Formula, Functional, Remark, Electron barrier [eV]
monolayer WS2 covered by amorphous Al0.6Y0.4O1.29N0.14, ML-r²SCAN with hybrid band edges, a learned potential made the glass; this method failed a lab check, 2.54
GaN covered by amorphous Ti0.9Ho0.1O1.95, ML-r²SCAN with hybrid band edges, a learned potential made the glass; this method failed a lab check; 4f levels left out, 0.65
4H-SiC covered by amorphous B0.8Hf0.2O1.37N0.15, ML-r²SCAN with hybrid band edges, a learned potential made the glass; this method failed a lab check, 2.43
GaP covered by amorphous Ta0.8Dy0.2O2.3, ML-r²SCAN with hybrid band edges, a learned potential made the glass; this method failed a lab check; 4f levels left out, 0.84